Surrogate-model predictions

With ML-estimated r2SCAN, we obtain for Sn on interstitial sites carrying total charge +2 in anatase TiO2 a migration energy of 1.24 eV.
With surrogate HSE06, we obtain for substitutional As on the C sublattice paired with a Na interstitial in C [Fd-3m] a complex binding energy for total charge +2 of -1.29 eV.
With ML-HSE06, we obtain for the Na-on-Be substitution paired with one Si atom in place of a host Be atom at nearest-neighbour distance in wurtzite BeO [P63mc] a binding energy (positive if they attract) (Na_Be(-1) + Si_Be(-2) → Na_Be–Si_Be(-3)) of -0.43 eV.
With ML-estimated HSE06, we obtain for Bi on Ge's site next to interstitial O in α-Ge a binding energy (positive if they attract) (Bi_Ge(+1) + O_i(0) → Bi_Ge–O_i(+1)) of 0.01 eV.
With ML-estimated HSE06, we obtain for a single H interstitial immediately neighbouring Zn on the C sublattice in 3C-SiC [F-43m] a pair binding energy (Zn_C(-1) + H_i(+1) → Zn_C–H_i(0)) of 1.88 eV.
With surrogate HSE06, we obtain for a nearest-neighbor pair of an extra, interstitial Be atom and Al substituting for Ge in rutile GeO2 a binding energy (positive if they attract) (between neutral defects) of 4.58 eV.
Calculations on Ag on Ga's site next to Fe on Ga's site in β-Ga2O3 with estimated HSE06 yield a neutral complex dissociation energy of 0.24 eV.
Calculations on Pd_int with charge 0 in zinc-blende ZnSe with surrogate r2SCAN yield a migration barrier of 0.47 eV.
Calculations on W on B's site next to interstitial F in zinc-blende BAs with surrogate HSE06 yield a complex binding energy for total charge -1 of 0.67 eV.
With ML-HSE06, we obtain for a Ni_i interstitial beside F on the O site in m-HfO2 a binding energy (positive if they attract) (F_O(+1) + Ni_i(-2) → F_O–Ni_i(-1)) of 1.02 eV.
Calculations on the Mn_Ga-O_i complex in zinc-blende GaP with estimated HSE06 (remark: shallow levels aren't counted) yield a location of ε(0/-1) above the valence band edge of 0.82 eV.
With ML-predicted HSE06, we obtain for a phosphorus atom occupying an oxygen site paired with a sodium atom at an interstitial site in theta-Al2O3 (remark: shallow levels aren't counted) a location of ε(+1/0) above the valence band edge of 2.52 eV.